Output of a DFT surrogate (not simulated directly)

Q: What does ML-r2SCAN+rVV10 give for monolayer SnSe2 in contact with IrO2(110)?
A: The work of separation without relaxation is 0.7 J/m^2.

Task: estimate the ML-G0W0 with spin-orbit coupling result for Mg9Te6SeS2 in Cc, monoclinic.
Answer: estimated bandgap energy 3.7 eV

Q: What does ML-DFT (r2SCAN) give for Ba2Rh4AgGa3 in P-4m2, tetragonal?
A: The unscreened plasma frequency is 3.0 eV.

Q: What does ML-DFT (r2SCAN) give for La3PrAm4V8O32 in I-4m2, tetragonal (remark: 4f levels left out)?
A: The estimated bandgap energy is 0.5 eV.

Q: What does ML-r2SCAN+rVV10 give for La(111) on KMgF3(110) (cubic perovskite structure) (remark: this method failed a lab check)?
A: The W_sep is 0.8 J/m^2.

Task: estimate the ML model of a learned potential result for amorphous As57Ta23Al20 oxide.
Answer: ρ 4.3 g cm⁻³

Task: estimate the ML-r2SCAN+rVV10 result for CuGa2Te3Br in Cm, monoclinic.
Answer: estimated bandgap energy 0.8 eV

Q: What does ML-r2SCAN with HSE06's shift give for GeAsSeS glass (atomic ratio Ge:As:Se:S = 48:25:20:7) (remark: a learned potential made the glass; this method failed a lab check)?
A: The estimated band gap energy by the Tauc method is 0.6 eV.